Approximate values from a learned model for materials that may not exist (not simulated directly):

Compound  Space group  Functional  Reflectance (550 nm) [%]
NiCrC  R-3m  ML-r²SCAN  55.9
Ag3V4Ba3  Cmcm  ML-r²SCAN  49.0
HfSb2 (hafnium diantimonide)  C2/m  ML-r²SCAN  52.4
RhNb3Ta4  I4/mcm  ML-r²SCAN  62.5